Estimates for ideal, clean interfaces

When CsCl-type NdHg (110) on a hexagonal Mg (10-10) substrate is calculated with ML-r²SCAN+rVV10, the work of separation is 1.56 J m-2. When orthorhombic ZrGe2 (021) on a cubic CuI (110) substrate is calculated with ML-r²SCAN+rVV10 (remark: this method failed a lab check: work of separation), the work of separation is 0.82 J m-2. We ran ML-r²SCAN+rVV10 on orthorhombic TiGe2 (001) on a tetragonal Ni3P (110) substrate and found that its work of separation is 2.73 J m-2. We ran ML-r²SCAN+rVV10 on half-Heusler LiZnN (110) on a tetragonal KAlF4 (001) substrate and found that its work of separation is 0.5 J m-2. When hexagonal Ti5Si3 (10-11) on a hexagonal Pt2B (0001) substrate is calculated with ML-r²SCAN+rVV10, the work of separation is 4.39 J m-2. We ran ML-r²SCAN+rVV10 on a film of Pt (111) on Bi2O3 (010) (remark: this method failed a lab check: a work of adhesion's change between two substrates) and found that its work of separation is 0.97 J m-2. We ran ML-r²SCAN+rVV10 on a film of Ag (111) on B-terminated MoB2 (0001) (remark: this method has passed no lab check, and failed one on pairs that react) and found that its work of separation is 2.25 J m-2. When tetragonal Nb5Si3 (100) on a rhombohedral Fe2O3 (10-11) substrate is calculated with ML-r²SCAN+rVV10 (remark: this method failed a lab check: work of separation), the work of separation is 3.54 J m-2. We ran ML-r²SCAN+rVV10 on P-6m2 MoC(10-10) on Fm-3m ErSb(100) and found that its work of separation is 2.05 J m-2. When Pbcn Mo2C(101) on Cmcm HfTe5(010) is calculated with ML-r²SCAN+rVV10, the work of separation is 1.63 J m-2. When body-centered tetragonal In (101) on a rhombohedral RbSmS2 (10-14) substrate is calculated with ML-r²SCAN+rVV10 (remark: this method failed a lab check: work of separation), the work of separation is 0.59 J m-2. We ran ML-r²SCAN+rVV10 on rhombohedral Y2C (0001) on a cubic PbSe (100) substrate (remark: this method failed a lab check: work of separation) and found that its work of separation is 2.24 J m-2.